K₃Ta₃In₄O₁₅ (space group C2); ML-DFT (r2SCAN); effective mass of holes: 6.2 m_0
LiMgBTe₃ (space group Cc); ML-HSEsol; static ε_r: 7.6
cubic sodium selenide (111)/hexagonal molybdenum disulfide (0001); ML-r2SCAN+rVV10 (remark: this method failed a lab check); work of separation W_sep: 0.28 J m-2
non-crystalline SiTiOxNy (Si:Ti = 70:30, O:N = 70:30); ML-hybrid DFT (HSE06) (remark: a learned potential made the glass); predicted band gap including tail states: 3.05 eV
Ca₃Fe₂Si₁₀As₁₂ (space group R3m); ML-DFT-PBEsol; bulk elastic modulus: 74 GPa
BaGaAlTe₄ (space group P4/nbm), Sb incorporated on the Te sublattice (SbTe); ML-DD-RSH-CAM (remark: further charges may be stable); transition level ε(−/0) measured from the VBM: 1.11 eV
1T'-MoTe₂(001)/cubic strontium zirconate (110); ML-r2SCAN+rVV10 (remark: this method failed a lab check); work of separation W_sep: 0.38 J m-2
ZnAl4As4Te (space group I-4), Si on As's site; ML-DD-RSH-CAM (remark: further charges may be stable); transition level ε(−/0) measured from the VBM: 0.41 eV
FrSb₃Se₅ (space group R3m); ML-DD-RSH-CAM with spin-orbit coupling; predicted energy band gap: 0.73 eV
GdScBiSb (space group R-3m), (11-20) surface; ML-RPBE; adsorption energy of atomic hydrogen at the GGA-RPBE level: 0.01 eV
PbLa₂Te₄ (space group C2/m); ML-r2SCAN+rVV10; bulk elastic modulus: 30.5 GPa
ScAl₂N₃ (space group P3m1); ML-DFT (r2SCAN); predicted energy band gap: 2.60 eV
Cu₁₆Te₃Pd₁₂Se₂ (space group P1); ML-DFT (r2SCAN); bulk elastic modulus: 118 GPa
Ni2RhIn (space group Fm-3m), (210) surface; ML-RPBE; adsorption energy of atomic nitrogen at the GGA-RPBE level: -0.02 eV
amorphous Tm0.8Ta0.2O1.03N0.44 on 4H-SiC; ML-r2SCAN with hybrid band edges (remark: a learned potential made the glass; this method failed a lab check; 4f levels left out); conduction band offset E_c(Tm₀.₈Ta₀.₂O₁.₀₃N₀.₄₄) − E_c(4H-SiC): -0.12 eV
amorphous Si56Y28Ti16 oxide; ML-DFT (r2SCAN) (remark: a learned potential made the glass); predicted band gap including tail states: 3.38 eV